Approximate values: calculated results with some random noise added.

In the approximate DFT (r2SCAN) description of interfacial Si occupying Al or Ga lattice sites in the AlAs/GaAs(001) heterostructure (2D concentration of 1.56×10¹⁴ atoms per cm²), the segregation energy E$_{seg}$ from the AlAs interior is 0.0 eV.
The approximate DFT (r2SCAN) result for the segregation energy E$_{seg}$ from the GaAs interior of substitutional O on the As site at the Al$_{0.25}$Ga$_{0.75}$As/GaAs(001) interface (2D concentration of 1.56×10¹⁴ atoms per cm²) is -0.6 eV.
The approximate hybrid DFT (HSE06) prediction for the segregation energy E$_{seg}$ from the Si$_{0.75}$Ge$_{0.25}$ interior of Pb in place of Ge or Si at the interface of Si on Si0.75Ge0.25(001) (1.66×10¹⁴ per cm²) (remark: the alloy is an ordered stand-in) is -0.01 eV.
What does approximate hybrid DFT (HSE06) give for the segregation energy E$_{seg}$ from the GaAs interior of substitutional P on the As site at the Al$_{0.25}$Ga$_{0.75}$As/GaAs(001) interface (2D concentration of 1.56×10¹⁴ atoms per cm²)? about 0.07 eV.
With exchange and correlation described by approximate hybrid DFT (HSE06), the segregation energy E$_{seg}$ from the GaSb interior for substitutional Sc on the Ga site at the InAs/GaSb(001) interface (2D concentration of 1.33×10¹⁴ atoms per cm²) is -0.04 eV.
For reference, the approximate DFT (r2SCAN) segregation energy E$_{seg}$ from the InP interior for In$_{0.5}$Al$_{0.5}$As on InP(001) with F incorporated interstitially at the interface (2D concentration of 0.72×10¹⁴ atoms per cm²) is -0.5 eV.
In the case of substitutional C on the As site at the In$_{0.25}$Ga$_{0.75}$As/GaAs(001) interface (2D concentration of 0.78×10¹⁴ atoms per cm²), the segregation energy E$_{seg}$ from the GaAs interior from approximate DFT (r2SCAN) is about -0.04 eV.
For a system consisting of S in place of Ge or Si at the interface of Si0.5Ge0.5 on Si(110) (1.19×10¹⁴ per cm²) (remark: the alloy is an ordered stand-in), the approximate hybrid DFT (HSE06) segregation energy E$_{seg}$ from the Si$_{0.5}$Ge$_{0.5}$ interior is 0.09 eV.
With approximate DFT (r2SCAN), the segregation energy E$_{seg}$ from the AlN interior for interfacial Si occupying Al or Ga lattice sites in the AlN/GaN(0001) heterostructure (2D concentration of 0.71×10¹⁴ atoms per cm²) is about -0.3 eV.
The predicted segregation energy E$_{seg}$ from the In$_{0.25}$Ga$_{0.75}$N interior for interfacial Mn occupying Ga or In lattice sites in the In$_{0.25}$Ga$_{0.75}$N/GaN(0001) heterostructure (2D concentration of 2.85×10¹⁴ atoms per cm²) (remark: a nearly equal site gives another shift), using approximate DFT (r2SCAN), is 0.09 eV.
What does approximate hybrid DFT (HSE06) give for the segregation energy E$_{seg}$ from the Si$_{0.5}$Ge$_{0.5}$ interior of Na_i at the Si$_{0.5}$Ge$_{0.5}$/Ge(001) heterointerface (2D concentration of 1.55×10¹⁴ atoms per cm²) (remark: the alloy is an ordered stand-in)? about -0.1 eV.
